Machine-learned estimates follow: all values approximate what the named method would give, and none is a calculation or measurement. Some random noise has been added.

System: Cu on Si's site next to Pt on Ge's site in zinc-blende SiGe (F-43m, an ordered alloy); functional: estimated HSE06; E_bind (neutral pair from neutral constituents, > 0 is attractive): 0.3 eV.
Estimated HSE06 predicts the binding energy (positive if they attract) (between neutral defects) for the Ga_Si-W_Ge associate in zinc blende Si0.5Ge0.5 (alloy in an ordered configuration) to be 0.01 eV.
Note that the estimated HSE06 interstitial-to-cluster binding energy for a vacancy with two Sn on neighbouring lattice sites in diamond cubic Si (Fd-3m) with Au at an interstitial site attached (remark: all defects neutral) is about 4.4 eV.
For the pair binding energy for neutral defects (positive = bound) of a palladium–boron defect pair (Pd_i–B_i) in zinc-blende Si0.5Ge0.5 (ordered alloy), estimated HSE06 yields about 1.7 eV.
If you need the binding energy (positive if they attract) (between neutral defects) for La on Ge's site next to Li on Ge's site in diamond-cubic Ge (Fd-3m), estimated HSE06 gives 2.6 eV.
The association energy (positive if bound) for neutral defects that estimated HSE06 assigns to Cu on Ge's site next to Hf on Ge's site in diamond-cubic Ge (Fd-3m) is 0.9 eV.
For the trapping energy (energy released when the neutral cluster binds one more neutral interstitial) for a cluster of four Al substituted next to a vacancy in diamond-cubic Ge with the Ru_i defect attached, the estimated HSE06 value is 2.5 eV.
Estimated HSE06 pairing energy for neutral pair from neutral constituents (positive if bound) for the Na-Zr pair (Na_Si–Zrᵢ) in diamond cubic silicon: about 2.7 eV.
The estimated HSE06 data give the interstitial-to-cluster binding energy for the dopant-decorated vacancy P4V in diamond cubic silicon (Fd-3m, No. 227) after capturing the H_i defect (remark: all defects neutral) as about 2.1 eV.
For Au on Ge's site next to Zr on Ge's site in diamond-cubic Ge (Fd-3m), the binding energy (positive if they attract) (between neutral defects) expected from estimated HSE06 is about 1.00 eV.
The estimated HSE06 prediction for the binding energy (> 0 is attractive) for neutral pair from neutral constituents of a tungsten–barium defect pair (W_Si–Ba_Si) in zinc blende SiGe (F-43m, long-range-ordered alloy) is about 0.92 eV.
The value we adopt for the estimated HSE06 Eb (neutral pair from neutral constituents, positive means attraction) of Pt on a lattice site next to Mn in an interstitial position in diamond cubic Si is 1.93 eV.
Turning to interstitial W trapped by a vacancy whose nearest neighbours include one Sn in Si (elemental silicon), the estimated HSE06 neutral-interstitial binding energy amounts to about 2.70 eV.
Estimated HSE06 binding energy (positive if they attract) (between neutral defects) for Ge-site Mg next to interstitial C (Mg_{Ge}–C_{i}) in zinc-blende SiGe (alloy in an ordered configuration): about 2.7 eV.
